Surrogate-model predictions

| formula | space group | system | theory | result |
|---|---|---|---|---|
| diamond cubic Si | Fd-3m | S on Si's site next to vanadium (V, which isn't a vacancy) on Si's site | ML-HSE | binding energy of the complex (positive means attraction) for neutral pair from neutral constituents 1.57 eV |
| Cu2O | Pn-3m | Cd atom occupying a Cu site next to In replacing a Cu atom | surrogate HSE06 | complex binding energy with E_F at the valence band's top -0.39 eV |
| hexagonal La2O3 | - | nearest-neighbour pair of the La monovacancy and In at a site normally held by La | ML-HSE06 | binding energy for all-neutral constituents 0.44 eV |
| θ-Al2O3 | - | Hf on Al's site next to interstitial N | ML-estimated HSE06 | binding energy of the complex formed via Hf_Al(+1) + N_i(-1) → Hf_Al–N_i(0) 1.39 eV |
| monoclinic ZrO2 | P21/c | substitutional S on the O site and the Ni_i defect on neighbouring sites | ML-estimated HSE06 | pair binding energy (S_O(+2) + Ni_i(+2) → S_O–Ni_i(+4)) -0.15 eV |
| β-Ga2O3 | - | interstitial N paired with a Na interstitial | ML-HSE06 | binding energy of the neutral pair 2.2 eV |
| cubic CdTe | - | Ni in place of one Cd atom beside Ag on the Cd site | ML-estimated HSE06 | binding energy (positive if they attract) (between neutral defects) 0.07 eV |
| germanium | - | first-neighbour pair formed by a single Li interstitial and the Sb_Ge substitutional defect | ML-estimated HSE06 | defect-pair binding energy for Sb_Ge(+1) + Li_i(+1) → Sb_Ge–Li_i(+2) -0.3 eV |
| α-quartz SiO2 | - | Sn_Si-V_O pair | ML-estimated HSE06 | binding energy (Fermi level at mid-gap) 1.89 eV |
| Hf0.5Zr0.5O2 in hafnia's polar orthorhombic form, with Hf and Zr in alternate (001) planes | - | complex of La on the Zr sublattice and the Mg_Zr substitutional defect at nearest-neighbour separation | ML-estimated HSE06 | binding energy in the neutral charge state 1.24 eV |
| 4H-SiC | P63mc | O interstitial paired with the Cu-on-C substitution at nearest-neighbour distance | ML-HSE06 | binding energy of the complex formed via Cu_C(-2) + O_i(0) → Cu_C–O_i(-2) 0.93 eV |
| zinc-blende GaP | F-43m | Zr on Ga's site next to interstitial vanadium (V, which isn't a vacancy) | ML-estimated DFT-HSE06 | binding energy (positive if they attract) (Zr_Ga(0) + vanadium_i(0) → Zr_Ga–vanadium_i(0)) 0.94 eV |
| monoclinic HfO2 | P21/c | nearest-neighbor pair of the Hf vacancy and substitutional Y on the Hf sublattice | estimated HSE06 | fixed-charge binding energy (q = -3) 0.09 eV |
| Si2N2O | Cmc21 | nearest-neighbour pair of the Ni_i defect and one Li atom in place of a host Si atom | ML-predicted HSE06 | complex binding energy with E_F at the conduction band's bottom -0.24 eV |
| zinc-blende GaAs | F-43m | nearest-neighbor pair of a vacant Ga site and P on the As site | ML-HSE06 | association energy for P_As(0) + v_Ga(-3) → P_As–v_Ga(-3) 0.1 eV |
| quartz-type GeO2 | - | 1NN complex of one P atom in place of a host Ge atom with interstitial Mn | ML-predicted HSE06 | binding energy (positive if they attract) (P_Ge(+1) + Mn_i(-1) → P_Ge–Mn_i(0)) 1.54 eV |
| fluorite CaF2 | - | complex of a fluorine vacancy and an oxygen atom at an interstitial site | ML-estimated HSE06 | fixed-charge binding energy (q = +1) 0.6 eV |
| diamond (C) | - | Al on the C sublattice and Te substituting for C side by side | estimated HSE06 | binding energy with pair and constituents neutral 3.67 eV |
| β-Si3N4 | - | interstitial Na atom in the first coordination shell of an interstitial Li atom | ML-HSE06 | neutral-state association energy 2.52 eV |
| alpha-GaN | - | Ca_Ga substitutional defect and an interstitial Mn atom on neighbouring sites | ML-HSE06 | stabilization energy of the pair in Ca_Ga(-1) + Mn_i(+2) → Ca_Ga–Mn_i(+1) 1.49 eV |
| antiferrodistortive SrTiO3 | - | complex of P replacing a Sr atom and Ti at a Sr site | ML-estimated HSE06 | Fermi-level-dependent binding energy at the host's own trapped hole's level 0.33 eV |
| zinc-blende ZnTe | - | one Sc atom in place of a host Zn atom paired with a single Cl interstitial at nearest-neighbour distance | estimated HSE06 | binding energy (positive if they attract) (Sc_Zn(+1) + Cl_i(-1) → Sc_Zn–Cl_i(0)) 0.67 eV |
| bixbyite In2O3 | Ia-3 | nearest-neighbour pair of Zn occupying one In site and the V_In defect | ML-estimated HSE06 | binding energy (positive if they attract) (Fermi level at mid-gap) 0.8 eV |
| CuAu-I ordered InGaAs2 | - | Ga on the In site paired with substitutional O on the As sublattice, an ordered alloy | ML-HSE06 | binding energy of the +1 complex 0.16 eV |